Machine-learning estimates, not calculations

According to estimated HSE06, the Cu_Al substitutional defect as a nearest neighbour of La on the Al sublattice in α-Al2O3 [R-3c] has a binding energy of the pair in charge state -2 of 0.35 eV.

According to surrogate HSE06 hybrid DFT, interstitial H next to interstitial vanadium (V, which isn't a vacancy) in BN [F-43m] has a pair binding energy for Fermi energy at the valence band edge (energy cost of separating the pair) of -1.4 eV.

At the ML-HSE06 level, C on O's site next to Zn on Ti's site in anatase TiO2 [I41/amd] shows a binding energy (positive if they attract) (C_O(+6) + Zn_Ti(-2) → C_O–Zn_Ti(+4)) of 2.36 eV.

According to ML-estimated HSE06, La on Zr's site next to W on Zr's site in monoclinic ZrO2 has an association energy for La_Zr(0) + W_Zr(+2) → La_Zr–W_Zr(+2) of 0.37 eV.

According to ML-estimated HSE06, Ga in place of one Ge atom paired with substitutional Li on the Ge sublattice in quartz-type GeO2 has a binding energy, neutral complex from neutral partners of 1.94 eV.

At the ML-HSE06 level, a nearest-neighbor pair of Sc substituting for In and Ga replacing an In atom in zinc-blende InP [F-43m] shows a binding energy (positive if they attract) (Ga_In(0) + Sc_In(0) → Ga_In–Sc_In(0)) of -0.02 eV.

According to ML-HSE06, the first-neighbour pair formed by Pd substituting for Ge and substitutional Pt on the Si site in zinc-blende SiGe [F-43m] (an ordered alloy) has a binding energy (positive if they attract) (Fermi level at the valence band's top) of 0.79 eV.

At the surrogate HSE06 level, a nearest-neighbor pair of a Mo interstitial and interstitial Co in 2H-MoS2 [P63/mmc] shows an energy released by the reaction Co_i(+1) + Mo_i(+2) → Co_i–Mo_i(+3) of -0.62 eV.

At the ML-predicted HSE06 level, a nearest-neighbor pair of a V_Si vacancy and a B atom occupying a Si site in α-quartz SiO2 [P3221] shows a binding energy (positive if they attract) (B_Si(0) + v_Si(0) → B_Si–v_Si(0)) of 1.58 eV.

At the ML-HSE06 level, the first-neighbour pair formed by one Pd atom in place of a host Si atom and a single Co atom replacing Si in c-Si shows a pair binding energy at total charge 0 of 1.07 eV.

At the estimated HSE06 level, a complex of a phosphorus atom occupying a sulfur site and a Si_Zn substitution in zinc-blende ZnS [F-43m] shows a charge-neutral pair binding energy of 2.55 eV.

At the surrogate HSE06 level, a complex of a Sn atom occupying a Ga site and an extra, interstitial Fe atom in zinc-blende GaSb shows a stabilization energy of the pair in Sn_Ga(+1) + Fe_i(0) → Sn_Ga–Fe_i(+1) of 0.04 eV.

According to ML-predicted HSE06, an Al atom occupying a C site next to substitutional O on the C sublattice in 4H-SiC has a charge-conserving binding energy for Al_C(0) + O_C(+2) → Al_C–O_C(+2) of 0.73 eV.

At the surrogate HSE06 level, a single Mn interstitial and K on the Ga sublattice side by side in wurtzite GaN [P63mc] shows a charge-neutral pair binding energy of 4.28 eV.

At the ML-HSE06 level, the first-neighbour pair formed by a single O interstitial and Pt occupying one Ge site in diamond-cubic Ge shows a binding energy when E_F lies at the valence band's top of 0.47 eV.

At the ML-HSE06 level, Ti on the Ga sublattice and the Fe_Ga substitutional defect side by side in monoclinic Ga2O3 shows a binding energy (positive if they attract) (Fe_Ga(+1) + Ti_Ga(+1) → Fe_Ga–Ti_Ga(+2)) of -0.23 eV.

At the surrogate HSE06 level, a nearest-neighbor pair of an O interstitial and a H_i interstitial in 2H-WSe2 shows a binding energy for E_F pinned at the valence band's top of 0.38 eV.

At the ML-predicted HSE06 level, an interstitial C atom with the Mo-on-Hf substitution as its nearest neighbour in monoclinic HfO2 shows a binding energy associated with Mo_Hf(+2) + C_i(+4) → Mo_Hf–C_i(+6) of -1.8 eV.

According to ML-HSE06, the Mg_C-Na_i complex in diamond has a binding energy (positive if they attract) (between neutral defects) of 5.96 eV.

At the ML-estimated HSE06 level, the Al_W-Se_S pair in 2H-WS2 [P63/mmc] shows a fixed-charge binding energy for Al_W(-3) + Se_S(0) → Al_W–Se_S(-3) of -0.07 eV.

At the estimated HSE06 level, the Cl_O-O_Y complex in cubic Y2O3 shows a binding energy of the +3 complex of 1.01 eV.

According to ML-estimated HSE06, the 1NN complex of the Fe-on-Si substitution with the Al-on-Si substitution in hafnon (HfSiO4) has a binding energy of the complex formed via Al_Si(0) + Fe_Si(+1) → Al_Si–Fe_Si(+1) of 0.68 eV.

At the estimated HSE06 level, Se on As's site next to Si on As's site in zinc-blende GaAs shows a binding energy (positive if they attract) (Se_As(+1) + Si_As(-1) → Se_As–Si_As(0)) of 0.28 eV.

At the surrogate HSE06 level, interstitial O and an empty Hf lattice site on neighbouring sites in Hf0.5Zr0.5O2 in hafnia's polar orthorhombic form, with Hf and Zr in alternate (001) planes shows a binding energy for v_Hf(0) + O_i(0) → v_Hf–O_i(0) of 2.2 eV.